Task: estimate the ML model of the study of adsorption in HSE06+D4 (starting from r2SCAN's structures) result for a (01-12)-oriented surface of Fe3GeSb (space group R-3m, no. 166).
Answer: adsorption energy ΔE_C calculated with HSE06+D4 2.53 eV

Q: What does ML-RPBE give for the (110) surface of NaPd2H4 (space group I4/mmm)?
A: The RPBE E_ad(CO) is -0.50 eV.

Q: What does ML-RPBE give for a (011)-oriented surface of Y-Cu-Zn compound YCu5Zn (space group Pnma, no. 62)?
A: The energy of oxygen adsorption with the revised Perdew–Burke–Ernzerhof (RPBE) functional is -1.18 eV.

Q: What does an ML model of the study of adsorption in HSE06 (starting from r2SCAN's structures) give for a (100)-oriented surface of YMn4Nb2Sn3Ir6 (space group P1, no. 1)?
A: The hybrid-DFT (HSE06) adsorption energy for *S is -2.39 eV.

Task: estimate the ML-RPBE result for a (10-12)-oriented surface of RePd5Bi6Sb6 (rhenium palladium bismuth antimonide) (space group P-3, no. 147).
Answer: RPBE E_ad(CH3) 0.88 eV

Task: estimate the ML-RPBE result for a (100)-oriented surface of B2 RhZn.
Answer: energy of carbon adsorption with the revised Perdew–Burke–Ernzerhof (RPBE) functional 1.60 eV

Task: estimate the ML model of the study of adsorption in HSE06+D4 (starting from r2SCAN's structures) result for a (100)-oriented surface of Sr2FeAlO6 (strontium iron aluminum oxide) (space group Fm-3m, no. 225).
Answer: HSE06-D4 adsorption energy of OH 0.63 eV

Q: What does ML-RPBE give for a (20-21)-oriented surface of Ca6La2Mg6Ga15Ir9 (space group P-3m1, no. 164)?
A: The energy of hydrogen adsorption with the revised Perdew–Burke–Ernzerhof (RPBE) functional is -0.51 eV.

Task: estimate the ML model of the study of adsorption in HSE06+D4 (starting from r2SCAN's structures) result for a (110)-oriented surface of potassium niobate (space group C2/m, no. 12).
Answer: adsorption energy ΔE_H calculated with HSE06+D4 0.60 eV

Q: What does ML-RPBE give for a (0001)-oriented surface of Zn35VO36 (zinc vanadium oxide) (space group P3m1, no. 156)?
A: The energy of hydrogen adsorption with the revised Perdew–Burke–Ernzerhof (RPBE) functional is -0.26 eV.

Task: estimate the ML model of the study of adsorption in HSE06+D4 (starting from r2SCAN+rVV10's structures) result for a (40-1)-oriented surface of KRh3O6 (potassium rhodium oxide) (space group C2/m, no. 12).
Answer: adsorption energy ΔE_H calculated with HSE06+D4 -1.57 eV

Task: estimate the ML model of the study of adsorption in HSE06+D4 (starting from r2SCAN+rVV10's structures) result for a (10-13)-oriented surface of Zr2Se (zirconium selenide) (space group P63/mmc, no. 194).
Answer: adsorption energy ΔE_S calculated with HSE06+D4 -3.88 eV

Task: estimate the ML-RPBE result for the (001) surface of Nb2PtAu (space group Cmmm).
Answer: energy of oxygen adsorption with the revised Perdew–Burke–Ernzerhof (RPBE) functional -0.05 eV

Task: estimate the ML-RPBE result for a (10-10)-oriented surface of Fe3Co5Si (iron cobalt silicide) (space group P31m, no. 157).
Answer: energy of oxygen adsorption with the revised Perdew–Burke–Ernzerhof (RPBE) functional -0.41 eV

Task: estimate the ML-RPBE result for a (201)-oriented surface of RuTi7S16 (ruthenium titanium sulfide) (space group P2/m, no. 10).
Answer: energy of hydrogen adsorption with the revised Perdew–Burke–Ernzerhof (RPBE) functional -0.26 eV

Q: What does ML-r²SCAN give for a (001)-oriented surface of W2MoAu2Si5 (tungsten molybdenum gold silicide) (space group Pmmn, no. 59)?
A: The energy of adsorption of NH3 (r²SCAN meta-GGA) is -0.84 eV.